Approximate values from a learned model (not simulated directly)

ML-r2SCAN run on amorphous 60.7GeO2·19Nb2O5·20.2TiO2 (remark: a learned potential made the glass) finished: εs = 11.3
ML-r2SCAN+rVV10 run on Ge14H20Sr2O3 [C2] finished: CBM effective mass = 0.83 m0